Machine-learning estimates for materials that may not exist.

- Sc2PrPb3Zn4 (space group #187): ML-r2SCAN energy of formation -0.4 eV/atom
- amorphous SiO2/HfO2 with an oxide layer of 75% Sc and 25% C: ML-r2SCAN (remark: a learned potential made the glass; this method failed a lab check; the HfO2 is largely crystalline) threshold shift -0.18 V
- NiV2O6 (space group C2/m), V vacancy: ML-HSE06 (remark: further charges may be stable) transition level above valence band (0/-1) 1.7 eV
- In0.125Al0.25Ga0.625As0.25P0.25Sb0.5/Al0.625Ga0.375As0.5625Sb0.4375 heterojunction grown on InP(001): ML-HSE06 + SOC (remark: this method failed a lab check) hole barrier from the first layer into the second 0.2 eV
- LaIr2Ga2 (space group #139): ML-r2SCAN plasma frequency 4.6 eV
- Al3Cr on amorphous ZrO2: ML-r2SCAN (remark: a learned potential made the glass; this method failed a lab check) effective work function 3.6 eV
- stack of two BaCl2F12 monolayers: ML-r2SCAN+rVV10 (remark: this method failed a lab check) work of separation 0.26 J/m²
- Y4Zr4AlCr4Ni28B7 (space group P6/mmm): ML-r2SCAN energy of formation -0.4 eV/atom
- Sc2PtIn (space group #225): ML-r2SCAN plasma frequency 4.9 eV
- KTa0.75Sb0.25O3/SrTiO3 heterojunction grown on Ca0.5Pb0.5HfO3(001): an ML model of a dielectric-dependent hybrid + SOC (remark: this method failed a lab check) hole barrier from the first layer into the second -0.6 eV
- MgTi2Ni2 (space group #127): ML-r2SCAN estimated band gap 0.0 eV
- CaSi(PO4)2 (space group #12), (100) facet, from the bulk band edges: ML-HSE06 ionization energy 10.6 eV
- amorphous Si–Sc–O–N (32.3 at.% Si, 3.6 at.% Sc, 52.6 at.% O and 11.5 at.% N): ML-r2SCAN (remark: a learned potential made the glass) estimated gap with tail states 3.5 eV
- Sr3Ti2O7 (space group #139), vacancy-mediated oxygen self-diffusion, ion charge: -2, path: the easiest: ML-HSE06 on a learned potential's paths migration barrier 0.7 eV
- BAs3N (space group #1), v_N center: ML-DD-RSH-CAM (remark: further charges may be stable) transition level above valence band (0/-1) 0.8 eV
- Hf4NbPt5 (space group #123): ML-r2SCAN plasma frequency 5.7 eV
- Cu with Mg in solid solution (850 K): ML-r2SCAN free energy of segregation to grain boundaries -0.4 eV
- K2Si7As6 (space group #12): ML-r2SCAN+rVV10 mean lattice thermal conductivity with one isotope of each element at 300 K by the Boltzmann equation in r2SCAN 2.4 W/(m K)
- amorphous Ta–La–Hf–O (16.5 at.% Ta, 10 at.% La, 5.8 at.% Hf and 67.7 at.% O): ML-r2SCAN+rVV10 (remark: a learned potential made the glass) density 7.7 g/cm³
- La4Zr3O12 (space group P-1), La migration by the vacancy mechanism, charge: 3, path: the easiest: ML-HSE06 on a learned potential's paths migration barrier 2.3 eV
- C11H5N3O4 (space group #2): ML-r2SCAN+rVV10 bulk modulus 16 GPa
- amorphous Ta–Hf–Zr–O (19.8 at.% Ta, 5.7 at.% Hf, 4.5 at.% Zr and 70 at.% O): ML-r2SCAN+rVV10 (remark: a learned potential made the glass) density 7.7 g/cm³
- MgCdZn2Se4 (space group I-4): ML-r2SCANh estimated band gap 2.5 eV
- Na3InIr3PdO16 (space group R-3m): ML-r2SCAN plasma frequency 0.9 eV
- Hf6Zr3Al7Co3Re (space group P4/mmm): ML-r2SCAN energy of formation -0.5 eV/atom
- Ra3Sr3Mg8N4O14 (space group #129): ML-r2SCAN+rVV10 estimated band gap 1.0 eV
- Zr4IrCu3 (space group #166): ML-r2SCAN energy of formation -0.3 eV/atom
- Cs2RbF3 (space group #139): ML-r2SCAN electronic permittivity by r2SCAN 2.2
- Zr5Ga3 (space group #193): ML-r2SCAN plasma frequency 2.2 eV
- V3N2(N2)3 (space group #166): ML-r2SCAN+U energy of formation -0.4 eV/atom
- gallium(III) nitride (space group #186), Mn_Ga center: ML-r2SCAN (remark: further charges may be stable) transition level above valence band (+1/0) 1.2 eV
- Na9Ir8O24 (space group #148): ML-r2SCAN estimated band gap 0.0 eV